Machine-learned estimates follow: all values approximate what the named method would give, and none is a calculation or measurement. Some random noise has been added.

In this work, the segregation energy (negative when the best interface site is more stable than a site inside the semiconductor) for a single C atom replacing Si in the interfacial region of Li/Si(100) (remark: an idealized interface) at the ML-r²SCAN level is about -0.89 eV.
As for a hydrogen dopant on a tellurium site neighboring an interstitial iron atom in zinc telluride, the binding energy (positive if they attract) (between neutral defects) with ML-HSE06 comes out at 1.9 eV.
For reference, the ML-r2SCAN+rVV10 film-substrate work of separation (including relaxation, with the impurity remaining on the surface where it is more stable) for the interface between W(110) and LaPO4(010) (monazite structure) containing 7.0e14 N atoms per square centimetre (remark: this method failed a lab check: a work of adhesion's change between two substrates) is 0.8 J m⁻².
ML-r²SCAN predicts the relaxed work of separation (impurity left on the energetically preferred surface) for an interface holding C impurities at 2.7e14 cm⁻² between Co(0001) and TiO2(101) (rutile structure) (remark: not checked against measurements) to be 1.3 J m⁻².
Checked the ML-HSE06 binding energy (positive if they attract) (between neutral defects) for Mg on Si's site next to Mn on Si's site in zinc-blende SiGe (F-43m, an ordered alloy) and got about 0.3 eV.
Checked the ML-HSE06 neutral-interstitial binding energy for the Mg4V cluster in diamond cubic silicon (Fd-3m) with Ta at an interstitial site attached and got 2.65 eV.
Note that the ML-HSE06 sequential binding energy (energy with which the preformed neutral cluster holds one further neutral interstitial) for the defect in Si made by adding one Al atom in an interstitial position to the vacancy-centred SnV cluster is 4.92 eV.
The value we adopt for the ML-HSE06 neutral-pair binding energy of an extra Hf atom on the monolayer as a nearest neighbour of substitutional H on the S site in 1L WS2 is 2.2 eV.
The ML-HSE06 result for the pair binding energy (> 0 is attractive) for neutral defects of Na on Ge's site next to interstitial Al in zinc-blende SiGe (F-43m, an ordered alloy) is 4.4 eV.
If ML-HSE06 is used for the Ni interstitial next to Zn at a substitutional site in diamond cubic silicon, the resulting binding energy (positive if they attract) (between neutral defects) is 1.98 eV.
For the nearest-neighbour configuration of one Br atom in place of a host S atom and the Mn adatom in 1L WS2, the defect binding energy (pair and separate parts all uncharged, positive means bound) expected from ML-HSE06 is 2.2 eV.
